Estimated by a model fitted to DFT

diamond cubic Si (space group Fd-3m), Au on Si's site next to interstitial Co by estimated HSE → binding energy E_b for neutral pair from neutral constituents (positive means attraction) 1.45 eV
sapphire (Al2O3), sodium-tungsten pair (NaAl–WAl) by ML-predicted HSE → binding energy E_b for Fermi energy at mid-gap (positive means attraction) 1.31 eV
h-BN (space group P63/mmc), Cu on B's site next to I on N's site by surrogate HSE → binding energy E_b for (Cu_B-I_N)[-2] formed from Cu_B[-2] + I_N[0] (positive means attraction) 1.91 eV
β-Ga2O3, sulfur-tellurium pair (SO–TeO) by surrogate HSE → binding energy E_b for (S_O-Te_O)[+5] formed from S_O[+2] + Te_O[+3] (positive means attraction) -0.17 eV
HfZrO4 (space group Pc, no. 7), boron-iron pair (B_Zr–Fe_i), chemically ordered alloy by ML-HSE → binding energy E_b for neutral pair from neutral constituents (positive means attraction) 4.04 eV
α-quartz SiO2 (space group P3221), O on Si's site next to Te on O's site by ML-HSE → binding energy E_b for (O_Si-Te_O)[+2] formed from O_Si[+1] + Te_O[+1] (positive means attraction) 3.2 eV
rhombohedral LaAlO3 (space group R-3c), Ca on La's site next to Ge on La's site by surrogate HSE → binding energy E_b for (Ca_La-Ge_La)[-2] formed from Ca_La[-1] + Ge_La[-1] (positive means attraction) -0.02 eV
monoclinic ZrO2, aluminum-tellurium pair (AlZr–TeO) by ML-predicted HSE → binding energy E_b for (Al_Zr-Te_O)[+3] formed from Al_Zr[-1] + Te_O[+4] (positive means attraction) 3.31 eV
AlN, gallium-manganese pair (GaAl–MnAl) by ML-estimated HSE → binding energy E_b for (Ga_Al-Mn_Al)[+2] formed from Ga_Al[0] + Mn_Al[+2] (positive means attraction) -0.01 eV
GaN, fluorine-lithium pair (F_i–Li_i) by surrogate HSE → binding energy E_b for Fermi energy at the conduction band edge (positive means attraction) 0.91 eV
zircon-type ZrSiO4, oxygen-scandium pair (OSi–ScSi) by ML-HSE → binding energy E_b for (O_Si-Sc_Si)[+2] formed from O_Si[+2] + Sc_Si[0] (positive means attraction) 0.8 eV
zinc-blende SiGe, copper-fluorine pair (Cu_Si–F_i), chemically ordered alloy by surrogate HSE → binding energy E_b for neutral pair from neutral constituents (positive means attraction) 1.23 eV
4H-SiC (space group P6_3mc, no. 186), selenium-fluorine pair (Se_C–F_i) by ML-estimated HSE → binding energy E_b for Fermi energy at the valence band edge (positive means attraction) -0.65 eV
ceria (CeO2) (space group Fm-3m), Na on Ce's site next to Na on Ce's site by ML-HSE → binding energy E_b for Fermi energy at mid-gap (positive means attraction) -0.51 eV
InGaZnO4 (space group P2/m), Hf on Ga's site next to Ta on Ga's site, an ordered alloy by ML-HSE → binding energy E_b for (Hf_Ga-Ta_Ga)[+3] formed from Hf_Ga[+1] + Ta_Ga[+2] (positive means attraction) -0.39 eV
2H-WSe2 (space group P63/mmc), Sc on W's site next to Zn on W's site by estimated HSE → binding energy E_b for (Sc_W-Zn_W)[-1] formed from Sc_W[-1] + Zn_W[0] (positive means attraction) 0.77 eV
GaSb, magnesium-vacancy pair (MgGa–VSb) by ML-predicted HSE → binding energy E_b for (Mg_Ga-V_Sb)[0] formed from Mg_Ga[-1] + V_Sb[+1] (positive means attraction) 0.77 eV
rutile (TiO2), calcium-copper pair (Ca_Ti–Cu_i) by ML-estimated HSE → binding energy E_b for (Ca_Ti-Cu_i)[-1] formed from Ca_Ti[-2] + Cu_i[+1] (positive means attraction) 0.22 eV
HfO2 (space group Pca21), I on O's site next to Ta on Hf's site by estimated HSE → binding energy E_b for (I_O-Ta_Hf)[+6] formed from I_O[+5] + Ta_Hf[+1] (positive means attraction) -0.5 eV
cubic Sc2O3, carbon-iron pair (C_O–Fe_i) by ML-HSE → binding energy E_b for (C_O-Fe_i)[+5] formed from C_O[+4] + Fe_i[+1] (positive means attraction) -0.34 eV
Ge, bismuth-lanthanum pair (BiGe–LaGe) by ML-estimated HSE → binding energy E_b for Fermi energy at the conduction band edge (positive means attraction) 0.43 eV
InP, lutetium-magnesium pair (LuIn–MgIn) by surrogate HSE → binding energy E_b for (Lu_In-Mg_In)[-1] formed from Lu_In[0] + Mg_In[-1] (positive means attraction) 0 eV
bixbyite In2O3 (space group Ia-3, no. 206), beryllium-calcium pair (BeIn–CaIn) by surrogate HSE → binding energy E_b for (Be_In-Ca_In)[-2] formed from Be_In[-1] + Ca_In[-1] (positive means attraction) -0.19 eV
rutile SnO2 (space group P42/mnm), Al on Sn's site next to interstitial K by surrogate HSE → binding energy E_b for Fermi energy at mid-gap (positive means attraction) 0.74 eV
2H-MoS2 (space group P63/mmc), Ca on Mo's site next to interstitial H by ML-estimated HSE → binding energy E_b for neutral pair from neutral constituents (positive means attraction) 1.88 eV
CuAu-I ordered InGaAs2, vacancy-fluorine pair (V_In–F_i), chemically ordered alloy by ML-predicted HSE → binding energy E_b for (V_In-F_i)[0] formed from V_In[-1] + F_i[+1] (positive means attraction) 1.45 eV
2H-WS2 (space group P63/mmc), Hf on W's site next to Si on S's site by ML-predicted HSE → binding energy E_b for (Hf_W-Si_S)[-1] formed from Hf_W[-1] + Si_S[0] (positive means attraction) 0.33 eV
ZnTe, magnesium-selenium pair (MgZn–SeTe) by estimated HSE → binding energy E_b for (Mg_Zn-Se_Te)[0] formed from Mg_Zn[0] + Se_Te[0] (positive means attraction) 0.27 eV
MgO, yttrium-vacancy pair (YMg–VMg) by ML-predicted HSE → binding energy E_b for neutral pair from neutral constituents (positive means attraction) 6.51 eV
beta-Si3N4 (space group P63/m), Ag on Si's site next to Na on Si's site by surrogate HSE → binding energy E_b for Fermi energy at the valence band edge (positive means attraction) 1.4 eV
GaAs, selenium-potassium pair (Se_As–K_i) by estimated HSE → binding energy E_b for (Se_As-K_i)[+2] formed from Se_As[+1] + K_i[+1] (positive means attraction) -0.35 eV